Throughout this document, values are a machine-learned model's estimates of what the named functional would produce, not calculations or measurements. Some random noise has been added.

For the binding energy (positive if they attract) (between neutral defects) of a vacancy of Mo next to Zr on Mo's site in 2H-MoS2 (P63/mmc), ML-estimated HSE06 hybrid DFT yields about 0.32 eV.
Evaluating the binding energy of the complex (> 0 is attractive) for neutral defects for a complex of an interstitial zirconium atom and aluminum-site tungsten in rhombohedral LaAlO3 (R-3c) with ML-estimated HSE06 hybrid DFT gives about 1.5 eV.
Method: ML-estimated HSE06 hybrid DFT; property: binding energy of the complex for neutral pair from neutral constituents (isolated defects minus complex); structure: a vacancy of O next to interstitial Na in InGaZnO4 (P2/m, an ordered alloy); value: about 0.3 eV.
The short answer is that the ML-estimated HSE06 hybrid DFT binding energy (positive if they attract) (between neutral defects) for interstitial F next to interstitial Mo in zinc-blende GaAs (F-43m) is 1.67 eV.
Property: binding energy of the complex (energy cost of separating the pair) for neutral pair from neutral constituents; system: a niobium–titanium defect pair ($\mathrm{Nb_{B}}$–$\mathrm{Ti_{i}}$) in c-BN; ML-estimated HSE06 hybrid DFT value: about 1.7 eV.
For a system consisting of a Ba–Mo defect pair (Ba$_{Ti}$–Mo$_{i}$) in tetragonal O$_3$SrTi (I4/mcm, #140), the ML-estimated HSE06 hybrid DFT binding energy (positive if they attract) (between neutral defects) is 4.1 eV.
Note on Sn_{Hf}-B_{i} in o-HfO2 (Pca2_1, orthorhombic): binding energy (positive if they attract) (between neutral defects) with ML-estimated HSE06 hybrid DFT is about 1.2 eV.
[ML-estimated HSE06 hybrid DFT] The association energy for neutral defects (> 0 is attractive) for Sr substituting for B neighboring F substituting for N in zinc-blende BN is about 6.0 eV.
